Properties predicted by machine learning for known or invented materials (not simulated directly)

According to ML-r²SCAN, RuTe (ruthenium telluride) [P4<sub>2</sub>/mmc] has an E<sub>f</sub> of 0.1 eV/atom.